# Learned estimates of DFT results for known or invented materials (not simulated directly)

[ML-HSE06 with spin–orbit coupling] In0.3125Ga0.6875As/GaP0.5Sb0.5 on a (110) GaSb substrate (remark: this method failed a lab check): barrier height for holes going from In0.3125Ga0.6875As to GaP0.5Sb0.5 = -0.17 eV
[ML-r²SCAN] Rh3Ni2Ir4 (space group #12): predicted energy gap = 0.00 eV
[ML-r²SCAN] In in the Ag matrix (T = 850 K): grain-boundary segregation free energy ΔG_seg = -0.11 eV
[ML-r²SCAN] Mg17Fe12 (space group #217), (110) facet: r²SCAN ΔE_ads(C) = 1.92 eV
[ML-r²SCAN] MnIr9Al2 (space group #123): plasma energy = 4.01 eV
[ML-r²SCAN] SrYGaOsO6 (space group P4mm): electronic dielectric constant = 5.91
[ML-HSE] chromium(III) oxychloride (space group #59), (001) facet, from the bulk band edges: IP = 7.71 eV
[ML-r²SCAN+rVV10] two-layer CdAlCl4 slab (remark: this method failed a lab check): W_sep = 0.165 J m⁻²
[ML-r²SCAN] amorphous Al64Sr23As13 oxide (remark: a learned potential made the glass): formation energy = -3.03 eV per atom
[ML-r²SCAN] Tm5UAu6 (space group Immm), (001) surface: r²SCAN ΔE_ads(H) = -0.64 eV
[ML-r²SCAN] V4(BO4)(PO4) (space group F-43m), (110) surface: specific surface energy = 1.42 J m⁻²
[ML-r²SCAN with HSE06 band edges] c-BN(110) covered by ReSi (remark: this method failed a lab check): Schottky barrier Φn = 3.01 eV
[ML-r²SCAN+rVV10] two-layer Ta3SiTe6 slab (remark: this method failed a lab check): W_sep = 0.362 J m⁻²
[ML-r²SCAN] KY4Ti4CoNi2C10 (space group Pmn21): enthalpy of formation = -0.46 eV per atom
[ML-r²SCAN, quasi-harmonic to first order] Ti5Se4 (space group I4/m): direction-averaged linear expansion coefficient αL(300 K) computed with the r2SCAN functional = 13.1 ppm/K
[ML-r²SCAN] YScPd2Sb2 (space group #6), (001) facet, from the bulk band edges: IP = 3.59 eV
[ML-r²SCAN+rVV10] a-Se-Ge-Sb (25 at.% Ge and 11 at.% Sb, balance Se) (remark: a learned potential made the glass): mass density = 4.44 g/cm3
[ML-r²SCAN] ZrMn2Ge2 (space group R3m): direction-averaged coefficient of linear thermal expansion (CLTE) at 300 K = 12.8 ppm/K
[an ML model of a dielectric-dependent hybrid with spin–orbit coupling] β-Ga2O3/β-Al0.25Ga1.75O3 on a (−201) β-AlGaO3 substrate (remark: this method failed a lab check): barrier height for electrons going from β-Ga2O3 to β-Al0.25Ga1.75O3 = 0.19 eV
[ML-DD-RSH-CAM] BaP8 (space group #2), phosphorus-site germanium (Ge_P) (remark: further charges may be stable): acceptor ionization energy (0/1-) = 0.37 eV
[ML-r²SCAN+rVV10] Rb2AuSr (space group #63), (310) facet: work function = 2.18 eV
[ML-r²SCAN+rVV10] KRbBaCeTe4 (space group #2): electron effective mass m* = 33 m_0
[ML-r²SCAN with HSE06's shift] amorphous Te5Se95 (remark: a learned potential made the glass; this method failed a lab check): predicted optical band gap (Tauc) = 1.36 eV
[ML-r²SCAN] amorphous indium aluminum silicon tin oxide (In0.32Al0.32Si0.25Sn0.11O1.68) (remark: a learned potential made the glass): ε(0) = 10.0
[ML-r²SCAN+rVV10 with HSE06 band edges] Pd(001) on La2O3(0001) (A-type sesquioxide structure): Schottky barrier Φn = 2.79 eV
[ML-r²SCAN with HSE06 band edges] lead titanate (space group #160), titanium-site aluminum (Al_Ti) (remark: further charges may be stable): acceptor ionization energy (0/1-) = 0.26 eV
[ML-r²SCAN] La2Y2In4Pd3W (space group R3m): enthalpy of formation = -0.60 eV per atom
[ML-r²SCAN+U] Fe3TeO6 (space group #148), neutral oxygen vacancy (V_O), oxygen-rich environment: energy of formation = 3.05 eV
[ML-r²SCAN+rVV10] a-Se-As-Ge (41 at.% As and 15 at.% Ge, balance Se) (remark: a learned potential made the glass): mass density = 4.45 g/cm3
[ML-PBEsol+U] Na4Ca2Ti2HgBr2O8 (space group #1): total (electronic + ionic) dielectric constant = 14.3
[ML-HSE06 with spin–orbit coupling] In0.25Ga0.75As0.4375P0.5625/Si0.78125Ge0.21875 on a (001) Si substrate (remark: this method failed a lab check): barrier height for holes going from In0.25Ga0.75As0.4375P0.5625 to Si0.78125Ge0.21875 = 0.09 eV
[ML-r²SCAN with HSE06 band edges] AlGaN2(10-10) covered by Sc5Si3 (remark: this method failed a lab check): Schottky barrier Φn = 1.53 eV